Q: What does ML-r2SCAN meta-GGA give for a neutral vacancy on the Pr sublattice in PrCo2B2C [I4/mmm] (under praseodymium-rich conditions)?
A: The formation energy E_f is 4.9 eV.

Q: What does ML-r2SCAN meta-GGA give for Ca5Au2Bi [I4/mcm]?
A: The plasma energy ħω_p is 2.2 eV.

Q: What does ML-r²SCAN+rVV10 give for monolayer PdS2 on Re(0001)?
A: The W_ad (unrelaxed) is 3.5 J/m².

Q: What does ML-r²SCAN+rVV10 with HSE06 band edges give for In(101) on trigonal GeO2(10-11), coincidence cell 2 (remark: this method failed a lab check)?
A: The n-type Schottky barrier is 1.3 eV.

Q: What does ML-r²SCAN+rVV10 with HSE06 band edges give for an Ag(001) coating on wurtzite-structured AlN(11−20)?
A: The n-type Schottky barrier is 3.0 eV.

Q: What does an ML model of a dielectric-dependent hybrid + spin-orbit coupling give for the LaLuO3–LaScO3 heterointerface, (001) orientation, at the in-plane lattice constant of Ba0.5Pb0.5ZrO3 (remark: this method failed a lab check)?
A: The conduction band offset (LaScO3 relative to LaLuO3) is -0.9 eV.

Task: estimate the ML-r2SCAN meta-GGA result for Ba3CdIr2O9 [P-3m1] (remark: without LO-TO splitting).
Answer: highest Γ-point phonon frequency 723 1/cm

Task: estimate the ML-r²SCAN+U result for Ag2MgO4 [I41/amd].
Answer: bulk modulus B_0 74 GPa

Q: What does ML-HSE06 hybrid DFT give for amorphous Si0.71Al0.29OxNy (N/(N+O) = 0.34) (remark: a learned potential made the glass)?
A: The predicted electronic band gap taking tail states into account is 4.7 eV.

Q: What does ML-r²SCAN+rVV10 with HSE06 band edges give for I4/m Ba2CaWO6(110) on Fm-3m NaF(100)?
A: The valence band offset (Ba2CaWO6 relative to NaF) is 2.7 eV.

Q: What does an ML model of a learned potential give for amorphous Al0.42Ta0.35Ge0.23O1.965?
A: The density ρ is 4.8 g/cc.

Q: What does ML-r²SCAN+rVV10 give for monolayer ZrSe2 on TiTe2?
A: The W_ad (unrelaxed) is 0.3 J/m².

Q: What does ML-r2SCAN meta-GGA give for Sr2(PO4)Cl [Pbcm]?
A: The total (electronic + ionic) dielectric constant is 9.

Task: estimate the ML-r²SCAN+rVV10 result for Sr4Zr3ZnSnSe13 [P63cm].
Answer: predicted E_g 0.5 eV

Q: What does ML-r2SCAN meta-GGA give for a Sc3Pb gate on a-Al2O3 (remark: a learned potential made the glass)?
A: The W_sep (unrelaxed) is 2.8 J/m².

Task: estimate the ML-r²SCAN+rVV10 result for a Td-WTe2 contact to 1L MoSSe (Se side down).
Answer: W_ad (unrelaxed) 0.3 J/m²